crystal & space group & method & remark & highest Γ-point phonon frequency [cm^-1] \\
\hline
TeSO4 & Pnma & ML-HSE & without LO-TO splitting & 1230 \\
triclinic Rb$_3$ZrAl$_3$Ge$_2$O$_{12}$ & P-1 & ML-r²SCAN & without LO-TO splitting & 948 \\
Y3AuS2Cl6 & Pnma & ML-r²SCAN & without LO-TO splitting & 371 \\
monoclinic LiAcNpO$_5$ & C2/c & ML-r²SCAN & without LO-TO splitting & 745 \\
tetragonal AgCuHgCoS$_4$ & I-4 & ML-r²SCAN & without LO-TO splitting & 338 \\
Na5Cd2S4Br & I4mm & ML-r²SCAN & without LO-TO splitting & 315 \\
tetragonal CaZnSi$_2$N$_4$ & I-4 & ML-r²SCAN & without LO-TO splitting & 931 \\
trigonal K$_2$U$_2$TlSiO$_9$ & P3m1 & ML-r²SCAN+U & without LO-TO splitting & 965 \\
monoclinic Na$_2$Y(CO$_3$)$_2$(OH) & C2/c & ML-r²SCAN+rVV10 & without LO-TO splitting & 3358 \\
C5H10N2O & Cc & ML-r²SCAN+rVV10 & without LO-TO splitting & 3296 \\
cubic K$_2$Sn$_2$Se$_3$ & P2$_1$3 & ML-r²SCAN+rVV10 & without LO-TO splitting & 212 \\
orthorhombic K$_2$SrTiO$_4$ & Pmn2$_1$ & ML-r²SCAN & without LO-TO splitting & 771 \\
monoclinic Ba$_2$Bi$_2$O$_2$Se$_3$ & Cc & ML-r²SCAN+rVV10 & without LO-TO splitting & 543 \\
triclinic Ga$_2$TeS$_5$ & P1 & ML-r²SCAN+rVV10 & without LO-TO splitting & 410 \\
KCaMn9Cl3O3F33 & P21/c & ML-r²SCAN+rVV10 & without LO-TO splitting & 1052 \\
InBaF5 & C2/c, no. 15 & ML-r²SCAN & without LO-TO splitting & 517 \\
hexagonal Zr$_5$Au$_3$S & P6$_3$/mcm & ML-r²SCAN & without LO-TO splitting & 319 \\
monoclinic CaScLaSiO$_6$ & C2 & ML-r²SCAN & without LO-TO splitting & 908 \\
orthorhombic NbFeW & Pbca & ML-r²SCAN & without LO-TO splitting & 294 \\
triclinic PdNbF$_6$ & P-1 & ML-r²SCAN & without LO-TO splitting & 637 \\
hexagonal Li$_2$Tl$_2$Fe$_2$S$_3$Cl$_8$ & P-62c & ML-r²SCAN+rVV10 & without LO-TO splitting & 501 \\
Bi2Mo2Pb3O12 & C2/m & ML-r²SCAN & without LO-TO splitting & 887 \\
Hf24Ta3Nb3Mo2P12O24 & R3 & ML-r²SCAN+U & without LO-TO splitting & 631 \\
HoPtSb & F-43m & ML-r²SCAN & without LO-TO splitting & 150 \\